Estimated by a model fitted to DFT

{"compound": "Imma BaPbO3(121)/Pm-3m Ca3SnO(110) stack", "method": "surrogate r2SCAN+rVV10", "separation work [J m-2]": 2.5}
{"compound": "Pnma Pt2Ge3(001)/P6_3mc CdS(10-10) stack", "method": "surrogate r2SCAN+rVV10", "remark": "this method failed a lab check: work of separation", "separation work [J m-2]": 0.9}
{"compound": "Fm-3m SnTe(111) on P-3c1 Mg4Ta2O9(0001)", "method": "surrogate r2SCAN+rVV10", "separation work [J m-2]": 0.4}
{"compound": "Fd-3m YPt2(100) on Pa-3 PdAs2(100)", "method": "surrogate r2SCAN+rVV10", "separation work [J m-2]": 2.4}
{"compound": "Im-3m Li(111)/Fm-3m YH2(111) stack", "method": "surrogate r2SCAN+rVV10", "separation work [J m-2]": 0.9}
{"compound": "P4/nmm ZrSiS(001)/Im-3m W(110) stack", "method": "surrogate r2SCAN+rVV10", "separation work [J m-2]": 2.2}
{"compound": "P6/mmm YB2(11-20)/P4_2/n Zr3Ge(100) stack", "method": "surrogate r2SCAN+rVV10", "separation work [J m-2]": 3.3}
{"compound": "Pm-3m HoRh(110) on P63/mmc La(0001)", "method": "surrogate r2SCAN+rVV10", "separation work [J m-2]": 2.3}
{"compound": "Sr(001) on SrMoO3(110) (cubic perovskite structure)", "method": "surrogate r2SCAN+rVV10", "remark": "this method has passed no lab check, and failed one on pairs that react", "ideal work of separation (W_sep) [J m-2]": 1.4}
{"compound": "Im-3m W(110)/P4/nmm ThOSe(001) stack", "method": "surrogate r2SCAN+rVV10", "remark": "this method failed a lab check: work of separation", "separation work [J m-2]": 1.5}
{"compound": "P6_3/mmc Hf(10-11)/P6_3/mmc Na3As(0001) stack", "method": "surrogate r2SCAN+rVV10", "remark": "this method failed a lab check: work of separation", "separation work [J m-2]": 1.2}
{"compound": "C2/m Ga4GeO8(001) on P4/nmm PrOI(001)", "method": "surrogate r2SCAN+rVV10", "separation work [J m-2]": 0.3}
{"compound": "I4/mmm MoSi2(001)/Pm-3m NiAl(110) stack", "method": "surrogate r2SCAN+rVV10", "separation work [J m-2]": 2.9}
{"compound": "Im-3m Cs(110) on Fm-3m NbN(100)", "method": "surrogate r2SCAN+rVV10", "separation work [J m-2]": 0.5}
{"compound": "P6/mmm LaGa2(0001)/P4_2/mnm IrO2(101) stack", "method": "surrogate r2SCAN+rVV10", "separation work [J m-2]": 4.1}
{"compound": "Pm-3m LiTl(111)/Cmcm ScGe(111) stack", "method": "surrogate r2SCAN+rVV10", "separation work [J m-2]": 1.3}